crystal; symmetry; case; theory; remark; result
La-Mg-Ga compound La₆MgGa; I4/mmm; -; ML-r²SCAN; -; predicted band gap 0.00 eV
SiAlON glass (34.9 at.% Si, 6.6 at.% Al, 15.8 at.% O and 42.7 at.% N); -; -; ML-r2SCAN+rVV10; a learned potential made the glass; density 2.95 g/cm³
RaCdSiS₄; Ama2; P(S); ML-r2SCAN+rVV10 with HSE06 band edges; further charges may be stable; transition level above valence band (0/-1) 1.60 eV
Sb; Fm-3m; (110) surface; ML-r²SCAN; -; work function 4.36 eV
KTlP₄O₁₂; C2/c; -; ML-r²SCAN; -; predicted band gap 3.59 eV
Fe4SnTc5; P4/mmm; -; ML-r²SCAN; -; plasma frequency 3.62 eV
Ti2Al; Cmcm; -; ML-r²SCAN; -; plasma frequency 2.50 eV
PuB₄Ir₂Pt₂; P4₂/n; -; ML-r²SCAN; -; plasma frequency 1.79 eV
HfSnTeO₇; P1̄; -; ML-r²SCAN; -; static dielectric constant 13.9
P4₂/mnm tin dioxide (110) on R3̄m strontium cyanamide (011̄2); -; -; ML-r2SCAN+rVV10; this method failed a lab check; work of separation 1.24 J/m²
Al₀.₃₁₂₅Ga₀.₆₈₇₅Sb/Al₀.₀₆₂₅Ga₀.₉₃₇₅Sb heterojunction on Al₀.₅₆₂₅Ga₀.₄₃₇₅As(001); -; -; ML-HSE06 + SOC; this method failed a lab check; electron barrier from the first layer into the second 0.06 eV
amorphous Hf45Ti43Ta12 oxide; -; -; ML-r²SCAN; a learned potential made the glass; static dielectric constant 22.7
Amm2 barium titanate (010) deposited on Pnma yttrium fluoride (010); -; -; ML-r2SCAN+rVV10 with HSE06 band edges; -; valence offset (film less substrate) 3.13 eV
amorphous Si30Sn50Te20; -; -; ML-r2SCAN+rVV10; a learned potential made the glass; formation energy 0.12 eV/atom
P6422 TaSi2(0001) on P41212 TeO2(100); -; -; ML-r2SCAN+rVV10 with HSE06 band edges; this method failed a lab check; electron barrier 1.74 eV
ordered Mg₀.₂₅Cd₀.₇₅Te; I4̄2m; -; ML-r²SCAN; -; predicted band gap 1.61 eV